Machine-learning estimates for materials that may not exist

ML-hybrid DFT (HSE06) run on KMgSrYTi4O12 (space group Pmm2, No. 25) finished: predicted band-gap energy = 3.71 eV
ML-hybrid DFT (HSE06) run on Cs3CaSr2Br9 (space group P-3m1, No. 164) finished: predicted band-gap energy = 5.62 eV
ML-hybrid DFT (HSE06) run on Y2OBr3 (space group C2/m, No. 12) finished: predicted band-gap energy = 1.51 eV
ML-hybrid DFT (HSE06) run on C13H12IN3O4 (space group Cc, No. 9) finished: predicted band-gap energy = 3.04 eV
ML-hybrid DFT (HSE06) run on RbAgRh2O4 (space group R-3m) finished: predicted band-gap energy = 2.72 eV
ML-hybrid DFT (HSE06) run on Ba4Fe4O11 (space group P1, No. 1) finished: predicted band-gap energy = 1.78 eV
ML-HSEsol run on Zr4N4SSe (space group P2/c, No. 13) finished: predicted band-gap energy = 1.50 eV
ML-HSEsol run on Cd3MgS4 (space group P-43m) finished: predicted band-gap energy = 2.67 eV